Within ML-r2SCAN meta-GGA, K2Cr2O7 (space group P-1) is found to have a highest zone-centre LO frequency of 1067 cm⁻¹.
Within ML-r2SCAN meta-GGA, Cu<sub>2</sub>CdSiSe<sub>3</sub>Te (space group Cm, No. 8) is found to have a highest zone-centre LO frequency of 416 cm⁻¹.
N<sub>2</sub>Mn<sub>3</sub>O<sub>8</sub> (space group C2/m, No. 12) was studied in ML-r2SCAN+U, where its highest zone-centre LO frequency equals 1469 cm⁻¹.
Rb2S3 (space group Cmc21) was studied in ML-r2SCAN+rVV10, where its highest zone-centre LO frequency equals 477 cm⁻¹.
Within ML-r2SCAN+rVV10, Zr(SeO4)2 (space group C2/m) is found to have a highest zone-centre LO frequency of 1042 cm⁻¹.
Within ML-r2SCAN meta-GGA, Ag<sub>2</sub>SnGeS<sub>4</sub> (space group Ama2, No. 40) is found to have a highest zone-centre LO frequency of 400 cm⁻¹.
Within ML-r2SCAN meta-GGA, ordered In<sub>0.25</sub>Ga<sub>0.75</sub>N (space group Cm, No. 8) is found to have a highest zone-centre LO frequency of 719 cm⁻¹.
Hg<sub>14</sub>H<sub>10</sub>C<sub>15</sub> (space group R3, No. 146) was studied in ML-r2SCAN meta-GGA, where its highest zone-centre LO frequency equals 2682 cm⁻¹.
ZnC2S2O6F6 (space group R-3) was studied in ML-r2SCAN+rVV10, where its highest zone-centre LO frequency equals 1348 cm⁻¹.
CaFeTi(PO4)3 (space group R3c) was studied in ML-r2SCAN+U, where its highest zone-centre LO frequency equals 1242 cm⁻¹.
AgCuNbO<sub>4</sub> (space group I-4, No. 82) was studied in ML-r2SCAN meta-GGA, where its highest zone-centre LO frequency equals 826 cm⁻¹.
ordered AlAs<sub>0.75</sub>P<sub>0.25</sub> (space group P-43m, No. 215) was studied in ML-r2SCAN+rVV10, where its highest zone-centre LO frequency equals 440 cm⁻¹.